Estimated by a model fitted to DFT

When H-phase Ti<sub>2</sub>AlN (0001)/hexagonal VP (10-10) is calculated with ML-r²SCAN+rVV10, the work of separation is 3.8 J/m².
We ran ML-r²SCAN+rVV10 on tetragonal NbP (103)/rhombohedral KLaO<sub>2</sub> (0001) (remark: this method failed a lab check: work of separation) and found that its work of separation is 0.5 J/m².
When cubic Nb<sub>3</sub>Ge (100)/cubic ScS (100) is calculated with ML-r²SCAN+rVV10, the work of separation is 2 J/m².
We ran ML-r²SCAN+rVV10 on P-AuBr (001)/cubic PbS (111) and found that its work of separation is 0.2 J/m².
We ran ML-r²SCAN+rVV10 on Fm-3m NdTe(100) on Pnnm In4Se3(010) (remark: this method failed a lab check: work of separation) and found that its work of separation is 0.4 J/m².
We ran ML-r²SCAN+rVV10 on F-43m ScNiBi(110) on F-43m ScPdSb(100) and found that its work of separation is 1.7 J/m².
When cubic Nb<sub>3</sub>Sn (110)/cubic CsAu (110) is calculated with ML-r²SCAN+rVV10 (remark: this method failed a lab check: work of separation), the work of separation is 1.5 J/m².
When antifluorite Ir<sub>2</sub>P (100)/cubic Laves phase MgCu<sub>2</sub> (100) is calculated with ML-r²SCAN+rVV10, the work of separation is 3.7 J/m².
We ran ML-r²SCAN+rVV10 on orthorhombic SrSn (010)/tetragonal MoB (001) and found that its work of separation is 1.5 J/m².
We ran ML-r²SCAN+rVV10 on an Au (111)/rhombohedral trifluoride-structured AlF<sub>3</sub> (10−10) stack (remark: this method failed a lab check: a work of adhesion's change between two substrates) and found that its work of separation is 0.2 J/m².
When R-3c Ni3C(11-23) on P-6m2 WC(10-10) is calculated with ML-r²SCAN+rVV10, the work of separation is 4.4 J/m².
We ran ML-r²SCAN+rVV10 on cubic LaMg (111)/orthorhombic SrZnO<sub>2</sub> (001) (remark: this method failed a lab check: work of separation) and found that its work of separation is 1.5 J/m².
We ran ML-r²SCAN+rVV10 on orthorhombic Y<sub>3</sub>Ge<sub>5</sub> (011)/orthorhombic Cu<sub>2</sub>GeTe<sub>3</sub> (010) and found that its work of separation is 1 J/m².
We ran ML-r²SCAN+rVV10 on I4/mmm Gd2BiO2(101) on Pm-3m TbMg(110) and found that its work of separation is 1.3 J/m².
When cubic TiIr<sub>3</sub> (100)/monoclinic TaSb<sub>2</sub> (10-1) is calculated with ML-r²SCAN+rVV10, the work of separation is 2.8 J/m².
We ran ML-r²SCAN+rVV10 on cubic Ir<sub>3</sub>Ge<sub>7</sub> (100)/matlockite-type CaHBr (001) (remark: this method failed a lab check: work of separation) and found that its work of separation is 0.3 J/m².
We ran ML-r²SCAN+rVV10 on cubic Laves phase LuIr<sub>2</sub> (111)/orthorhombic GeS (100) (remark: this method failed a lab check: work of separation) and found that its work of separation is 2.1 J/m².
When Fd-3m LaRu2(111) on P63/mmc Zn(10-10) is calculated with ML-r²SCAN+rVV10, the work of separation is 2.6 J/m².
When hexagonal LaCu<sub>2</sub> (10-11)/tetragonal ZrH<sub>2</sub> (112) is calculated with ML-r²SCAN+rVV10, the work of separation is 1.8 J/m².
We ran ML-r²SCAN+rVV10 on face-centered cubic Pt (100)/tetragonal Zr<sub>3</sub>Te (100) and found that its work of separation is 4.8 J/m².
When CsCl-type HoRh (100)/TiSi<sub>2</sub> (111) [Fddd] is calculated with ML-r²SCAN+rVV10, the work of separation is 4.2 J/m².
When hexagonal NdGa<sub>2</sub> (10-11)/AlB2-type ThNi<sub>2</sub> (10-10) is calculated with ML-r²SCAN+rVV10, the work of separation is 3.4 J/m².
We ran ML-r²SCAN+rVV10 on orthorhombic Pt<sub>2</sub>Ge<sub>3</sub> (001)/cubic Fe (111) and found that its work of separation is 3.4 J/m².
We ran ML-r²SCAN+rVV10 on tetragonal Cr<sub>5</sub>B<sub>3</sub> (101)/cubic Si (110) (remark: this method failed a lab check: work of separation) and found that its work of separation is 4.2 J/m².
When I4/mcm Pt3Ge(211) on P-6m2 NbN(10-11) is calculated with ML-r²SCAN+rVV10, the work of separation is 4 J/m².
We ran ML-r²SCAN+rVV10 on TaN (10-10) [P-62m]/cubic ScB<sub>12</sub> (111) and found that its work of separation is 5.4 J/m².
We ran ML-r²SCAN+rVV10 on a Zn (0001)/matlockite-structured LaOBr (001) stack (remark: this method failed a lab check: a work of adhesion's change between two substrates) and found that its work of separation is 0.3 J/m².
We ran ML-r²SCAN+rVV10 on tetragonal Nb<sub>5</sub>Se<sub>4</sub> (110)/B2 LiTl (100) and found that its work of separation is 1.1 J/m².
We ran ML-r²SCAN+rVV10 on F-43m CuCl(110) on Pn-3m Ag2O(110) and found that its work of separation is 0.6 J/m².
We ran ML-r²SCAN+rVV10 on orthorhombic Pt<sub>3</sub>Ge<sub>2</sub> (100)/tetragonal Cu<sub>2</sub>CdSiTe<sub>4</sub> (110) (remark: this method failed a lab check: work of separation) and found that its work of separation is 1.7 J/m².
When high-temperature hexagonal BaAl<sub>2</sub>O<sub>4</sub> (0001)/orthorhombic InS (010) is calculated with ML-r²SCAN+rVV10, the work of separation is 1.1 J/m².
When TiO<sub>2</sub> (110) [P4<sub>2</sub>/mnm]/orthorhombic Zn<sub>2</sub>SnO<sub>4</sub> (100) [spinel (110)] is calculated with ML-r²SCAN+rVV10, the work of separation is 1.5 J/m².